Estimated by a model fitted to DFT

ML-r2SCAN+rVV10 gives P-3m1 La2O2S(0001) on Fm-3m LiI(111) an interfacial work of separation of 0.9 J m-2. ML-r2SCAN+rVV10 predicts that the bcc K (110)/trigonal CaMg₂N₂ (101̄1) interface (remark: this method failed a lab check: work of separation) has an interfacial work of separation of 0.3 J m-2. ML-r2SCAN+rVV10 gives the bcc Mo (100)/α2-Ti₃Al (0001) interface an interfacial work of separation of 4.6 J m-2. ML-r2SCAN+rVV10 predicts that the β-Mo₂N (101)/wurtzite-stannite Cu₂MgSiSe₄ (010) interface (remark: this method failed a lab check: work of separation) has an interfacial work of separation of 1.9 J m-2. ML-r2SCAN+rVV10 predicts that the tetragonal TaO₂ (101)/spinel Mg₂GeO₄ (111) interface (remark: this method failed a lab check: work of separation) has an interfacial work of separation of 3.1 J m-2. ML-r2SCAN+rVV10 gives P-3m1 ZrS2(0001) on P-3m1 MgCl2(0001) an interfacial work of separation of 0.2 J m-2. ML-r2SCAN+rVV10 gives R-3c LaCuO3(11-20) on P4/nmm BiOF(001) (remark: this method failed a lab check: work of separation) an interfacial work of separation of 0.8 J m-2. ML-r2SCAN+rVV10 predicts that the monoclinic Ta₂Se₃ (101̄)/cubic InP (110) interface (remark: this method failed a lab check: work of separation) has an interfacial work of separation of 0.3 J m-2. ML-r2SCAN+rVV10 predicts that RuAl (110)/V-terminated V₂AlC (0001) (211 MAX type) (remark: this method has passed no lab check, and failed one on pairs that react) has an interfacial work of separation of 5.2 J m-2. ML-r2SCAN+rVV10 gives Ce (111)/SrHfO₃ (001) (orthorhombic perovskite type) (remark: this method failed a lab check: a work of adhesion's change between two substrates) an interfacial work of separation of 1.7 J m-2. ML-r2SCAN+rVV10 gives the tetragonal LaOBr (001)/tetragonal MgSiAs₂ (001) interface an interfacial work of separation of 0.3 J m-2. ML-r2SCAN+rVV10 gives the orthorhombic Mo₂C (010)/α-Pt₂Si (101) interface an interfacial work of separation of 3.7 J m-2. ML-r2SCAN+rVV10 gives the rhombohedral PtTe (0001)/cubic PtP₂ (100) interface (remark: this method failed a lab check: work of separation) an interfacial work of separation of 0.8 J m-2. ML-r2SCAN+rVV10 gives Fm-3m NaBr(100) on P-3m1 MgI2(0001) an interfacial work of separation of 0.2 J m-2. ML-r2SCAN+rVV10 gives the orthorhombic FeAl₆ (001)/rhombohedral Sb (0001) interface an interfacial work of separation of 1 J m-2. ML-r2SCAN+rVV10 predicts that the cubic LaNi₂ (111)/cubic RbCaF₃ (110) interface (remark: this method failed a lab check: work of separation) has an interfacial work of separation of 0.8 J m-2.